Predictions of a model fitted to DFT for known or invented materials (not first-principles results)

amorphous Ge35Ti9Se44Te12 by ML-r²SCAN+rVV10 (remark: a learned potential made the glass) => ΔE_form -0.3 eV/atom
Ge7Sb5Te88 glass (at.%) by ML-r²SCAN+rVV10 (remark: a learned potential made the glass) => ΔE_form 0.1 eV/atom
Hf34Te47Se19 glass (at.%) by ML-r²SCAN+rVV10 (remark: a learned potential made the glass) => ΔE_form -0.8 eV/atom
amorphous Sn53In23B21Ga3 oxide by ML-r²SCAN+rVV10 (remark: a learned potential made the glass) => ΔE_form -1.9 eV/atom